Output of a DFT surrogate for materials that may not exist (not calculations).

ML-r2SCAN run on Ga4Ge6Sc3 [P-3m1, No. 164] finished: perceptual lightness L* = 78.6
ML-r2SCAN run on Ba2In3Sc4Zn [P-4m2, No. 115] finished: perceptual lightness L* = 75.4
ML-r2SCAN run on Ge5La8Pt [I-4, No. 82] finished: perceptual lightness L* = 73.7
ML-r2SCAN run on Ga2La9Rh6V10 [I4/mmm, No. 139] finished: perceptual lightness L* = 80.0
ML-r2SCAN run on Cr16CuSc2 [R3m, No. 160] finished: perceptual lightness L* = 78.6
ML-r2SCAN run on Au4Ba3 [I-43d, No. 220] finished: perceptual lightness L* = 73.1
ML-r2SCAN run on C8Cu2Fe3Sb2Zr10 [P6_3/mmc, No. 194] finished: perceptual lightness L* = 74.6
ML-r2SCAN run on As6Hf9Sb10Sc6Zr3 [Pmm2, No. 25] finished: perceptual lightness L* = 72.5
ML-r2SCAN run on Fe2P3Ti2 [Cmmm, No. 65] finished: perceptual lightness L* = 76.0
ML-r2SCAN run on Zr2MnPt3Si4 [Cmm2] finished: perceptual lightness L* = 75.4
ML-r2SCAN run on La2Pd30Pt5Y3 [P4/mmm, No. 123] finished: perceptual lightness L* = 78.7
ML-r2SCAN run on AlBa6Cr6Si9 [Immm, No. 71] finished: perceptual lightness L* = 70.8
ML-r2SCAN run on Ga2SiZr2 [C2/m, No. 12] finished: perceptual lightness L* = 76.5
ML-r2SCAN run on Ca4La8Mg3PtRh2 [C2/c] finished: perceptual lightness L* = 79.9
ML-r2SCAN run on Nb5Sc2V5W12 [Immm, No. 71] finished: perceptual lightness L* = 79.8
ML-r²SCAN+rVV10 run on AlN3Zr4 [P6_3/mmc, No. 194] finished: perceptual lightness L* = 83.8
ML-r2SCAN run on Fe5Mn3Ni7Si24Y3 [P3m1, No. 156] finished: perceptual lightness L* = 75.7
ML-r2SCAN run on Ca2InLa2 [Cmmm, No. 65] finished: perceptual lightness L* = 82.3
ML-r2SCAN run on BaIn2NiSc [I4mm, No. 107] finished: perceptual lightness L* = 77.3
ML-r2SCAN run on CHf4NPt2 [P-4m2, No. 115] finished: perceptual lightness L* = 73.0
ML-r2SCAN run on Al3BPd8Pt3Sc3 [P-42_1m, No. 113] finished: perceptual lightness L* = 77.7
ML-r2SCAN run on Si4Sn3Zn2 [C2/m, No. 12] finished: perceptual lightness L* = 79.3
ML-r2SCAN run on ordered ScAl0.75Ga0.25 [I4/mmm, No. 139] finished: perceptual lightness L* = 81.4
ML-r2SCAN run on Mn2FeRuW4 [P4/mmm] finished: perceptual lightness L* = 81.4
ML-r2SCAN run on Al3Mn2V [P4mm, No. 99] finished: perceptual lightness L* = 77.2
ML-r2SCAN run on Co6Fe6Ga5Ni16 [P-62m, No. 189] finished: perceptual lightness L* = 82.1
ML-r2SCAN run on FePt3Zn2 [Cc, No. 9] finished: perceptual lightness L* = 80.1
ML-r2SCAN run on CoCu3In6Ir2Mg6 [Amm2, No. 38] finished: perceptual lightness L* = 82.9
ML-r2SCAN run on OPt2CuGa2 [Cmmm] finished: perceptual lightness L* = 75.1
ML-r2SCAN run on La2PdGe4As3 [P-4m2] finished: perceptual lightness L* = 77.8
ML-r2SCAN run on BIr6Ta2 [Pbcn, No. 60] finished: perceptual lightness L* = 78.2
ML-r2SCAN run on CIn4Se2Ta [P2/m, No. 10] finished: perceptual lightness L* = 76.3